* amorphous Si62Al34Y4 oxynitride with 40% N: an ML model of a learned potential mass density ρm 2.89 g/cc